These calculated values have been blurred a little, so none is exact.

The approximate HSE06 result for the E_b (isolated defects minus complex) for neutral pair from neutral constituents of a complex of substitutional La on the Al site and substitutional Mg on the Al site (La_Al–Mg_Al) in corundum (Al2O3) is about 0.8 eV.
Using approximate HSE06, we find that the E_b (isolated defects minus complex) for neutral pair from neutral constituents for a complex of substitutional Si on the Ga site and an In-site vacancy (Si_Ga–V_In) in CuAu-type In0.5Ga0.5As (ordered alloy) (remark: Si_Ga–v_In can rearrange into a lower defect; v_In can rearrange into a lower defect) is 0.9 eV.
Going by approximate HSE06, the E_b (isolated defects minus complex) for neutral pair from neutral constituents for B on C's site next to O on C's site in C (Fd-3m) should be 5.1 eV.
Entry for Y on Zr's site next to interstitial H in monoclinic ZrO2 (P21/c): approximate HSE06 E_b (isolated defects minus complex) for neutral pair from neutral constituents = 5.16 eV.
As for a complex of substitutional Ga on the Si site and a native C interstitial (Ga_Si–C_i) in 4H-CSi, the E_b (isolated defects minus complex) for neutral pair from neutral constituents with approximate HSE06 comes out at 1.85 eV.
Note that the approximate HSE06 E_b (isolated defects minus complex) for neutral pair from neutral constituents for a complex of substitutional Mg on the Hf site and substitutional Mg on the Hf site (Mg_Hf–Mg_Hf) in HfO2 (Pca21, #29) (remark: the host may rearrange around Mg_Hf–Mg_Hf(0); the host may rearrange around Mg_Hf(0)) is about 1.4 eV.
Property: E_b (isolated defects minus complex) for neutral pair from neutral constituents; system: a complex of substitutional B on the Ga site and substitutional O on the N site (B_Ga–O_N) in wurtzite GaN (P63mc, #186); approximate HSE06 value: about 0.54 eV.
The table lists the approximate HSE06 E_b (isolated defects minus complex) for neutral pair from neutral constituents for a complex of substitutional F on the N site and substitutional Ge on the Ga site (F_N–Ge_Ga) in wurtzite GaN (P63mc, #186) as about 1.17 eV.
Entry for a complex of substitutional Si on the Al site and substitutional Si on the Al site (Si_Al–Si_Al) in B3 AlAs: approximate HSE06 E_b (isolated defects minus complex) for neutral pair from neutral constituents = 0.40 eV.
The approximate HSE06 prediction for the E_b (isolated defects minus complex) for neutral pair from neutral constituents of a complex of antisite C on the Si sublattice and a Si-site vacancy (C_Si–V_Si) in 4H-CSi (P63mc, #186) (remark: C_Si–v_Si can rearrange into a lower defect; v_Si can rearrange into a lower defect) is 0.6 eV.
For the E_b (isolated defects minus complex) for neutral pair from neutral constituents for a complex of substitutional C on the N site and substitutional Si on the Al site (C_N–Si_Al) in wurtzite AlN (P63mc, #186), the approximate HSE06 value is 5.55 eV.
The approximate HSE06 value of the E_b (isolated defects minus complex) for neutral pair from neutral constituents for Li on Al's site next to S on N's site in wurtzite AlN (P63mc) is about 5.5 eV.
The E_b (isolated defects minus complex) for neutral pair from neutral constituents that approximate HSE06 assigns to Se on Si's site next to Te on Si's site in diamond cubic Si (Fd-3m) is about 2.03 eV.
Property: E_b (isolated defects minus complex) for neutral pair from neutral constituents; system: a complex of substitutional Ti on the Hf site and a Hf-site vacancy (Ti_Hf–V_Hf) in HfO4Si (I41/amd, #141); approximate HSE06 value: about 0.65 eV.
For reference, the approximate HSE06 E_b (isolated defects minus complex) for neutral pair from neutral constituents for a complex of substitutional Si on the Ga site and an O-site vacancy (Si_Ga–V_O) in beta-Ga2O3 (C2/m, #12) is -1.04 eV.
For the E_b (isolated defects minus complex) for neutral pair from neutral constituents of a complex of substitutional As and an interstitial Ni atom (As_Si–Ni_i) in diamond cubic Si (Fd-3m, #227) (remark: As_Si–Ni_i(0) is lower with its parts further apart), approximate HSE06 yields -0.44 eV.
In this work, the E_b (isolated defects minus complex) for neutral pair from neutral constituents for a complex of substitutional Ge on the Al site and substitutional Li on the Al site (Ge_Al–Li_Al) in w-AlN at the approximate HSE06 level is about 5.26 eV.
In this work, the E_b (isolated defects minus complex) for neutral pair from neutral constituents for a complex of substitutional Al on the Hf site and substitutional Al on the Zr site (Al_Hf–Al_Zr) in ordered Hf0.5Zr0.5O2 (Pc, #7, ordered alloy) (remark: the host may rearrange around Al_Hf–Al_Zr(0)) at the approximate HSE06 level is about 0.85 eV.
